compound & symmetry & method & ω$_{p}$ [eV] \\
\hline
orthorhombic Ru$_{5}$TaV$_{6}$ & Immm, No. 71 & ML-r2SCAN meta-GGA & 3.96 \\